Machine-learning estimates, not calculations

Q: What does estimated hybrid DFT (HSE06) give for the As–Si complex (As_Cd–Si_Cd) in CdTe?
A: The binding energy (positive if they attract) (As_Cd(+1) + Si_Cd(+2) → As_Cd–Si_Cd(+3)) is -0.24 eV.